Within ML-r²SCAN+rVV10 with HSE06 band edges, Fe(110) on HfO2(001) (tetragonal zirconia structure) is found to have an n-type barrier height of 1.8 eV. Within ML-r²SCAN+rVV10, cubic boron antimonide (temperature: 300) is found to have a directionally averaged lattice thermal conductivity κl at 300 K for a monoisotopic composition (Peierls–Boltzmann equation, r2SCAN) of 251 W/(m·K).